Machine-learning estimates, not calculations

When hexagonal WC(10$\bar{1}$0) on a tetragonal PaAs$_{2}$(001) substrate is calculated with ML-predicted r²SCAN+rVV10, the work of interfacial separation is 2.46 J/m².

When rhombohedral Pt$_{2}$Te$_{3}$(0001) on a CsCl-type HoHg(111) substrate is calculated with ML-predicted r²SCAN+rVV10, the work of interfacial separation is 1.86 J/m².